Machine-learning estimates, not calculations

| Compound | Space group | Case | Functional | Remark | Result |
|---|---|---|---|---|---|
| 4H-SiC | - | germanium in place of one silicon atom paired with tellurium replacing a silicon atom | surrogate HSE06 | shallow levels aren't counted | charge transition level (+1/0) below the conduction band minimum 0.81 eV |
| InGaZnO4 | P2/m | nearest-neighbor pair of substitutional antimony on the indium sublattice and a niobium atom occupying a zinc site, an ordered alloy | surrogate HSE06 | shallow levels aren't counted | ε(+4/+3) referenced to the valence band edge 2.06 eV |
| w-AlN | - | Ba_Al-Mn_Al complex | estimated HSE06 | shallow levels aren't counted | +2/+1 level relative to the VBM 0.58 eV |
| Al2O3 | - | interstitial As in the +3 charge state, θ-phase | estimated r2SCAN | - | kinetic barrier to long-range diffusion 1.08 eV |
| wurtzite GaN | - | aluminum substituting for gallium paired with chlorine at a nitrogen site | surrogate HSE06 | - | binding energy (positive if they attract) (Fermi level at the valence band's top) 0 eV |
| hexagonal La2O3 | P-3m1 | zinc substituting for lanthanum next to a Co_i interstitial | surrogate HSE06 | - | binding energy (positive if they attract) (Zn_La(-1) + Co_i(-1) → Zn_La–Co_i(-2)) 0.97 eV |
| rutile GeO2 | - | Fe interstitial in the +2 charge state | surrogate HSE06 | - | migration barrier 0.66 eV |
| alpha-quartz SiO2 | - | nearest-neighbor pair of a V_Si vacancy and Mg substituting for Si | surrogate HSE06 | - | charge-conserving binding energy for Mg_Si(-2) + v_Si(0) → Mg_Si–v_Si(-2) 2.12 eV |
| ferroelectric orthorhombic HfO2 | - | Nb substituting for Hf immediately neighbouring a single Fe interstitial | estimated HSE06 | shallow levels aren't counted | transition level above valence band (+1/0) 3.78 eV |
| C | Fd-3m | extra, interstitial F atom beside O on the C site | ML-HSE06 | - | binding energy when E_F lies at the valence band's top 5.27 eV |
| InP | - | -1 state of Nb_In with a neighbouring V_In, zinc-blende | ML-predicted HSE06 | - | migration barrier 1.86 eV |
| rutile TiO2 | P42/mnm | single N atom replacing O with substitutional Te on the O site as its nearest neighbour | surrogate HSE06 | - | pair binding energy for a Fermi level at mid-gap 0.28 eV |
| zinc-blende GaAs | - | Ga on As's site next to Li on Ga's site | ML-estimated HSE06 | shallow levels aren't counted | thermodynamic 0/-1 level above the valence band 0.54 eV |
| bixbyite In2O3 | - | Ga on O's site next to Sc on In's site | ML-predicted HSE06 | - | pair binding energy (Ga_O(+3) + Sc_In(0) → Ga_O–Sc_In(+3)) 0.44 eV |
| Sc2O3 | - | Ag on interstitial sites carrying total charge +2, bixbyite | surrogate HSE06 | - | migration energy 1.56 eV |
| sinoite (Si2N2O) | - | sulfur atom occupying a nitrogen site beside a S_N substitution | surrogate HSE06 | shallow levels aren't counted | location of ε(0/-2) above the valence band edge 5.68 eV |
| diamond cubic Si | Fd-3m | Sb on Si's site next to interstitial Cu | ML-HSE06 | - | binding energy of the neutral pair 0.25 eV |
| Hf0.5Zr0.5O2 in hafnia's polar orthorhombic form, with Hf and Zr in alternate (001) planes | - | Hf_i-O_i complex | surrogate HSE06 | - | fixed-charge binding energy for Hf_i(+1) + O_i(-2) → Hf_i–O_i(-1) 0.88 eV |
| cassiterite (SnO2) | - | single F atom replacing O as a nearest neighbour of Cu at a site normally held by Sn | ML-predicted HSE06 | shallow levels aren't counted | transition level above valence band (0/-1) 1.12 eV |
| Cu | Fm-3m | Ca substituting Cu and migrating via a Cu vacancy, fcc | ML-estimated r2SCAN | - | rate-limiting migration barrier 0.96 eV |
| bixbyite Y2O3 | - | Ca on Y's site next to P on Y's site | ML-predicted HSE06 | - | binding energy (positive if they attract) (Ca_Y(-1) + P_Y(0) → Ca_Y–P_Y(-1)) 0.25 eV |
| diamond-cubic Ge | Fd-3m | nearest-neighbour pair of the Ge monovacancy and Te on the Ge sublattice | surrogate HSE06 | shallow levels aren't counted | 0/-1 level below the conduction band minimum 0.52 eV |
| In0.5Ga0.5As, with In and Ga in alternate (001) planes (the real alloy is mostly random) | - | Y_In substitutional defect as a nearest neighbour of a vacancy on the As sublattice | ML-HSE06 | - | binding energy associated with Y_In(0) + v_As(+1) → Y_In–v_As(+1) 0.24 eV |
| m-ZrO2 | - | Mg at a Zr site paired with W on the Zr site | ML-HSE06 | shallow levels aren't counted | 0/-1 thermodynamic level (from VBM) 3.4 eV |